Estimates from a network trained on simulations for real and hypothetical materials.

With ML-r2SCAN + SOC, we obtain for Sn24H38N8O8 [No. 2] a SOC-induced valence-band spin splitting of 0.00 meV. Calculations on Ca3MgNb2O9 [No. 164] with ML-r2SCAN + SOC yield a SOC-induced valence-band spin splitting of 0.00 meV.